These calculated values have been blurred a little, so none is exact

compound, case, functional, remark, result
α-quartz SiO2, first-neighbour pair formed by Mg at a site normally held by Si and substitutional Mg on the Si site, approximate HSE06, Mg_Si–Mg_Si can rearrange into a lower defect, binding energy (positive if they attract) (Mg_Si(-1) + Mg_Si(-1) → Mg_Si–Mg_Si(-2)) 1.35 eV
cuprite Cu2O, Mg_Cu substitution next to a V_O vacancy, approximate HSE06, Mg_Cu–v_O(+1) has rearranged away from the named sites; Mg_Cu–v_O(0) has rearranged away from the named sites, ε(+1/0) − E_V 1.34 eV
β-Ga2O3, single H interstitial next to one N atom in place of a host O atom, approximate HSE06, -, E(+3/+2) − E_VBM 0.96 eV
"Hf0.5Zr0.5O2 in hafnia's polar orthorhombic form, with Hf and Zr in alternate (001) planes", Mg on Hf's site next to W on Hf's site, approximate HSE06, some electrons of Mg_Hf–W_Hf(-6) may be the host's own; Mg_Hf–W_Hf(-6) may not be converged; some electrons of W_Hf(-6) may be the host's own; W_Hf(-6) may not be converged; the host may rearrange around W_Hf(-6), binding energy at E_F = the conduction band's bottom -1.08 eV